At the ML-r2SCAN+rVV10 level, the (001) surface of Sn2HfCd2Se8 [#19] shows an ionization potential of 6.01 eV.
According to ML-r2SCAN+rVV10, the (010) surface of CdMgSe2 [#31] has an ionization potential of 6.38 eV.
At the ML-r2SCAN level, the (10-17) surface of IrInNa2S4 [#166] shows an ionization potential of 4.41 eV.
According to ML-r2SCAN, the (11-20) surface of GaNiEr3S7 [#173] (remark: 4f levels left out) has an ionization potential of 4.77 eV.
According to ML-r2SCAN+U, the (101) surface of VPtO4 [#109] has an ionization potential of 6.21 eV.
At the ML-r2SCAN level, the (110) surface of GaY3Po6 [#36] shows an ionization potential of 4.87 eV.
At the ML-r2SCAN+rVV10 level, the (100) surface of MgCs2Br4 [#62] shows an ionization potential of 6.20 eV.
At the ML-r2SCAN level, the (001) surface of CoPb2TeO6 [#12] shows an ionization potential of 4.83 eV.
According to ML-r2SCAN+rVV10, the (100) surface of VRbCs2Te3Se [#31] has an ionization potential of 4.22 eV.
At the ML-r2SCAN level, the (001) surface of BaSr7S4O20 [C2/c] shows an ionization potential of 4.40 eV.
According to ML-r2SCAN+rVV10, the (101) surface of WSr3O6 [#113] has an ionization potential of 4.67 eV.
At the ML-r2SCAN level, the (10-1) surface of Cd2TiHf2O8 [C2/m] shows an ionization potential of 6.71 eV.
At the ML-r2SCAN+rVV10 level, the (110) surface of Mg2CdTeSe2 [#36] shows an ionization potential of 6.30 eV.
At the ML-r2SCAN+rVV10 level, the (11-23) surface of PaPbBr6 [#148] shows an ionization potential of 5.12 eV.
At the ML-r2SCAN+rVV10 level, the (001) surface of La4Si2AsO8Cl [#11] shows an ionization potential of 4.42 eV.
At the ML-r2SCAN level, the (100) surface of Ba8Gd2Sn3S9F16 [P21/c] shows an ionization potential of 4.88 eV.
At the ML-r2SCAN level, the (111) surface of bixbyite-type Bi2O3 shows an ionization potential of 5.00 eV.
At the ML-r2SCAN+rVV10 level, the (100) surface of C6H5BrN2O [P21/c] shows an ionization potential of 5.67 eV.
According to ML-r2SCAN, the (0001) surface of OsLa6O12 [#148] has an ionization potential of 4.27 eV.
According to ML-r2SCAN+rVV10, the (20-1) surface of In2Se5 [C2/m] has an ionization potential of 5.58 eV.
At the ML-r2SCAN+rVV10 level, the (01-1) surface of GeH6S2Br6 [#2] shows an ionization potential of 6.80 eV.
At the ML-r2SCAN level, the (010) surface of Be2AlPN4 [Pc] shows an ionization potential of 5.98 eV.
At the ML-r2SCAN level, the (110) surface of K2CaH4F8 [#126] shows an ionization potential of 8.47 eV.
According to ML-r2SCAN, the (103) surface of Zn12SiGePd4Se24 [#121] has an ionization potential of 5.51 eV.